Estimated by a model fitted to DFT

* bixbyite Y2O3, nearest-neighbor pair of a Li_i interstitial and Si on the Y site: estimated HSE06 (remark: shallow levels aren't counted) depth of the -1/-2 level below the CBM 0.46 eV
* 4H-SiC [P63mc], Au on Si's site next to F on C's site: ML-HSE06 (remark: shallow levels aren't counted) -1/-2 transition level relative to the CBM (downward) 0.56 eV
* α-Al2O3, oxygen vacancy next to an extra, interstitial iron atom: estimated HSE06 (remark: shallow levels aren't counted) distance of the +1/0 level below the conduction band 2.69 eV
* silicon, nearest-neighbour pair of interstitial C and Mn occupying one Si site: surrogate HSE06 (remark: shallow levels aren't counted) 0/-1 transition level relative to the CBM (downward) 0.3 eV
* rhombohedral LaAlO3 [R-3c], C on O's site next to a vacancy of O: surrogate HSE06 (remark: shallow levels aren't counted) E_C − ε(-1/-2) 1.03 eV
* α-quartz GeO2 [P3121], Li on the Ge site next to S substituting for O: ML-HSE06 (remark: shallow levels aren't counted) depth of the -2/-3 level below the CBM 1.06 eV
* m-HfO2, Lu on the Hf sublattice and substitutional Na on the Hf site side by side: ML-estimated HSE06 (remark: shallow levels aren't counted) E_C − ε(-1/-2) 4.48 eV
* zinc-blende GaAs, empty Ga lattice site next to Al at a site normally held by Ga: ML-estimated HSE06 (remark: shallow levels aren't counted) transition level below conduction band (-2/-3) 0.61 eV
* diamond (C), Li interstitial immediately neighbouring the Li interstitial: surrogate HSE06 (remark: shallow levels aren't counted) E_C − ε(+2/+1) 2.59 eV
* zinc-blende ZnSe [F-43m], interstitial Cu next to interstitial H: estimated HSE06 (remark: shallow levels aren't counted) transition level below conduction band (+2/0) 1.32 eV
* 2H-MoS2 [P63/mmc], nearest-neighbor pair of a selenium atom occupying a sulfur site and nickel on the molybdenum site: ML-predicted HSE06 (remark: shallow levels aren't counted) depth of the 0/-1 level below the CBM 0.94 eV
* monoclinic ZrO2 [P21/c], nearest-neighbor pair of substitutional La on the Zr sublattice and a Ba atom occupying a Zr site: estimated HSE06 (remark: shallow levels aren't counted) E_C − ε(0/-1) 4.32 eV
* β-Ga2O3, 1NN complex of interstitial Mn with a single In atom replacing Ga: ML-estimated HSE06 (remark: shallow levels aren't counted) charge transition level (+2/+1) below the conduction band minimum 1.59 eV
* α-quartz SiO2 [P3221], Na_i interstitial beside sodium on the silicon site: surrogate HSE06 (remark: shallow levels aren't counted) ε(-1/-2) measured down from the conduction band edge 4 eV
* h-BN [P63/mmc], first-neighbour pair formed by a single Y atom replacing B and interstitial Ni: ML-estimated HSE06 (remark: shallow levels aren't counted) -1/-2 level below the conduction band minimum 0.12 eV
* zinc-blende AlAs [F-43m], Sn-on-Al substitution directly beside one Cl atom in place of a host As atom: estimated HSE06 (remark: shallow levels aren't counted) ε(0/-1) measured down from the conduction band edge 0.08 eV